Values estimated by a neural network for possibly hypothetical materials:

- Sc2Ga3Sb2Ir3Au2 in R-3m, no. 166: ML-DFT (r2SCAN) modulus of elasticity in shear 34.0 GPa
- KTa0.5Sb0.5O3/PbSnO3 heterojunction on BaTiO3(001): an ML model of a dielectric-dependent hybrid with spin–orbit coupling (remark: this method failed a lab check) VBO (KTa0.5Sb0.5O3 − PbSnO3) -0.94 eV
- In0.8125Ga0.1875As0.6875P0.3125/Al0.1875Ga0.8125As0.625P0.375 on GaAs(001): ML-HSE06 with spin–orbit coupling (remark: this method failed a lab check) VBO (In0.8125Ga0.1875As0.6875P0.3125 − Al0.1875Ga0.8125As0.625P0.375) 0.33 eV
- ZnTl2O4 in Fd-3m, no. 227, (100) face: ML-DFT (r2SCAN) surface energy γ 0.76 J m-2
- Rh2AlBi in P21, (10-1) surface: ML-r²SCAN+rVV10 WF 4.36 eV
- K2Li3AlO4 in P21/c: ML-r²SCAN+U and HSE06 total (electronic + ionic) dielectric constant 9.1
- Ga2SiSe in I-42d, no. 122, tin at the gallium position (Sn_Ga): ML-r²SCAN with HSE06 band edges (remark: further charges may be stable) (0/+1) defect level above the top of the valence band 1.47 eV
- LuB2/N-terminated diamond (001) interface: ML-r²SCAN with HSE06 band edges (remark: this method failed a lab check) n-type Schottky barrier height 3.36 eV
- ScFeO3 in Pnma, neutral O vacancy, O-rich: ML-r²SCANh formation energy 4.54 eV
- Zn3SiGe2B6Sb4As8 in P-42m, no. 111: ML-G0W0 with spin-orbit coupling estimated E_gap 0.77 eV
- Rh3CuZn2 in Cmmm, no. 65: ML-DFT (r2SCAN) estimated E_gap 0.00 eV
- Pd15Sn4 in I-43d, (110) surface: an ML model of the study of adsorption in HSE06+D4 (starting from r²SCAN's structures) H* adsorption energy ΔE_ads (hybrid DFT, HSE06+D4) -0.72 eV
- BaHgGeS4 in Pnn2, no. 34: ML-r²SCAN+rVV10 hole effective mass 1.31 m₀
- ZnRh in Pmmm, no. 47, (001) face: ML-RPBE WF 4.23 eV
- ordered Zr0.1875Ti0.8125 in Amm2, no. 38: ML-DFT (r2SCAN) intraband plasma frequency 2.53 eV
- Fe3AgPd2 in Cmmm: ML-DFT (r2SCAN) modulus of elasticity in shear 56 GPa
- C2H12Br4CuN6 in C2/c, no. 15: ML-r²SCAN+rVV10 hole effective mass 6.4 m₀
- Hf2SeS6 in C2/m, Nd on Hf's site, in the growth that favours it most: ML-r²SCAN+rVV10 with HSE06 band edges (remark: further charges may be stable) defect formation energy E^f for a mid-gap Fermi level 1.26 eV
- Mn3ON in R-3, no. 148: ML-DFT (r2SCAN) modulus of elasticity in shear 59 GPa
- Li5O2Si in I4/mmm, no. 139, (001) face: ML-RPBE RPBE ΔE_ads(*N) -0.25 eV
- Zr3Ga2/AlSb (001) interface: ML-DFT (r2SCAN) areal energy density of the interface 0.32 J m-2
- YGaO3 in Pnma, no. 62, scandium at the yttrium position (Sc_Y): ML-DD-RSH-CAM (remark: further charges may be stable) (-1/0) defect level above the top of the valence band 6.60 eV
- cubic MgTe2 (100) on top of L12 ThRh3 (100): ML-r²SCAN+rVV10 (remark: this method failed a lab check) ideal work of separation 2.80 J m-2
- MgCd4Te5 in R3m, In on Mg's site: ML-hybrid DFT (HSE06) (remark: further charges may be stable) (0/+1) defect level above the top of the valence band 1.69 eV